Estimates, from a fitted model

# ML-estimated band gap [electron volts]; ML-estimated mean atomic volume [Å³ per atom]; ML-estimated Youngs modulus [GPa]
CsLi₁.₉₄N₀.₀₆BS₃ = 3.7 23.3 23.8
CeSr₄As₆O₁₅ = 3.2 16.54 65
GdBaKTe₃ (Cmcm) = 2.3 37.6 36.3
HfLi₂SeO₆ = 4.3 10.50 187
YHSe₂ = 2.4 23.7 38.4
LaNaSe₃ = 1.8 27.2 41.5
Bi₀.₉₉La₀.₀₁FeO₃ = 2.2 12.84 111
HoYO₃ = 5.8 14.26 193